{"compound": "orthorhombic ZnCl2 (010)/orthorhombic LaLuO3 (001), coincidence cell 2", "method": "ML-r²SCAN+rVV10", "remark": "this method failed a lab check", "work of separation (WoS) [J/m2]": 1.4}
{"compound": "orthorhombic Ag2SO4 (111)/trirutile MgSb2O6 (100)", "method": "ML-r²SCAN+rVV10", "remark": "this method failed a lab check", "work of separation (WoS) [J/m2]": 0.8}
{"compound": "tetragonal Ba2ZnN2 (001)/hexagonal InGaO3 (0001)", "method": "ML-r²SCAN+rVV10", "remark": "this method failed a lab check", "work of separation (WoS) [J/m2]": 1.0}
{"compound": "hexagonal CaP (10-10)/hexagonal CdSe (10-10)", "method": "ML-r²SCAN+rVV10", "remark": "this method failed a lab check", "work of separation (WoS) [J/m2]": 1.1}
{"compound": "normal spinel MgIn2S4 (100)/rhombohedral Ti5Al2C3 (0001)", "method": "ML-r²SCAN+rVV10", "remark": "this method failed a lab check", "work of separation (WoS) [J/m2]": 3.6}
{"compound": "cubic KMnF3 (100)/cubic Si (100), coincidence cell 2", "method": "ML-r²SCAN+rVV10", "remark": "this method failed a lab check", "work of separation (WoS) [J/m2]": 1.1}
{"compound": "hexagonal Nb3Te4 (11-20)/hexagonal K3Bi (10-10)", "method": "ML-r²SCAN+rVV10", "remark": "this method failed a lab check", "work of separation (WoS) [J/m2]": 0.6}
{"compound": "trigonal BeF2 (10-10)/hexagonal CdSe (10-10)", "method": "ML-r²SCAN+rVV10", "remark": "this method failed a lab check", "work of separation (WoS) [J/m2]": 0.6}
{"compound": "Fm-3m SrO(100) on P63/mmc WSe2(0001)", "method": "ML-r²SCAN+rVV10", "remark": "this method failed a lab check", "work of separation (WoS) [J/m2]": 0.4}
{"compound": "cubic YPd3 (110)/cubic NbC (100)", "method": "ML-r²SCAN+rVV10", "remark": "this method failed a lab check", "work of separation (WoS) [J/m2]": 2.6}
{"compound": "CsCl-type PrMg (100)/rhombohedral YOF (0001)", "method": "ML-r²SCAN+rVV10", "remark": "this method failed a lab check", "work of separation (WoS) [J/m2]": 0.5}
{"compound": "tetragonal Nb5Se4 (110)/rhombohedral RbHoSe2 (11-20)", "method": "ML-r²SCAN+rVV10", "remark": "this method failed a lab check", "work of separation (WoS) [J/m2]": 0.6}
{"compound": "P2/c ZnWO4(010) on Pm-3m YMg(111)", "method": "ML-r²SCAN+rVV10", "remark": "this method failed a lab check", "work of separation (WoS) [J/m2]": 2.6}
{"compound": "monoclinic ZrSe3 (001)/β-Ta2N (10-10)", "method": "ML-r²SCAN+rVV10", "remark": "this method failed a lab check", "work of separation (WoS) [J/m2]": 2.1}
{"compound": "matlockite-type BaHBr (001)/orthorhombic InI (010)", "method": "ML-r²SCAN+rVV10", "remark": "this method failed a lab check", "work of separation (WoS) [J/m2]": 0.3}
{"compound": "α-Ga (001)/rhombohedral Bi2Te3 (0001)", "method": "ML-r²SCAN+rVV10", "remark": "this method failed a lab check", "work of separation (WoS) [J/m2]": 0.5}